We used a machine-learned model to estimate what the named method would give for every value below; these are not calculations or measurements. Some random noise has been added.

The estimated HSE data give the binding energy (positive if they attract) (between neutral defects) for As on S's site next to interstitial Fe in 2H-MoS2 (P63/mmc) as 1.7 eV.
For the relaxed work of adhesion of the Au(111)/Pd-ended PdCoO2(0001) interface with S at 12.5 atoms per nm² (remark: this method has passed no lab check, and failed one on pairs that react), estimated r²SCAN+rVV10 yields 0.58 J/m².
With estimated r²SCAN, the work of separation (relaxed separated slabs minus the joined interface, per unit area, with the impurity on its preferred side) for an interface holding 8.8 H atoms per square nanometre between Sn(100) and B-ended HfB2(0001) (remark: not checked against measurements) is about 0.36 J/m².
For the Cr_i defect at the interface of Ge(001) with an overlayer of TiZrO4 (remark: an idealized interface; a learned potential made the glass), the interfacial segregation energy expected from estimated r²SCAN is -1.9 eV.
If you need the E_bind (positive if bound) for neutral pair from neutral constituents for Cr on B's site next to interstitial Ta in BN (F-43m), estimated HSE gives 3.5 eV.
According to estimated HSE, the binding energy (positive if they attract) (between neutral defects) for a pair made of substitutional Ni on the Zn site and substitutional Nb on the Zn site (Ni_Zn–Nb_Zn) in ZnO equals 1.7 eV.
The estimated HSE number for the binding energy E_b (> 0 is attractive) for neutral pair from neutral constituents of the (Hf(i) + Cl(O)) complex in B4 ZnO is -0.79 eV.
If you need the pair binding energy for neutral pair from neutral constituents (energy released on pairing) for a S–S defect pair (S<sub>i</sub>–S<sub>i</sub>) in wurtzite beryllia (P6<sub>3</sub>mc), estimated HSE gives about 2.9 eV.
In the estimated r²SCAN description of the Sc interstitial at an interface site in the YGa6/SiGe(001) stack (remark: an idealized interface), the dopant segregation energy (positive if the dopant prefers the semiconductor interior to every interface site) is -1.5 eV.
With estimated r²SCAN, the interface segregation energy (lowest-energy interface site minus semiconductor bulk site) for interstitial Au at the buried interface of Sn0.6Zn0.4O1.6-covered Si(001) (remark: an idealized interface; a learned potential made the glass) is -2.2 eV.
For substitutional Sb located at the Si(110)/ZrB12 boundary (remark: an idealized interface), we find the estimated r²SCAN segregation energy per atom (most stable interface position minus a position inside the semiconductor) to be about -0.3 eV.
Entry for the O-Ni pair (O_Ge–Ni_i) in zinc-blende GeSi (chemically ordered alloy): estimated HSE binding energy (positive if they attract) (between neutral defects) = 1.7 eV.
For reference, the estimated HSE full dissociation energy (cost of separating the cluster into a vacancy and individual dopants, all neutral) for the N2SbV cluster in germanium (Ge) is 5.3 eV.
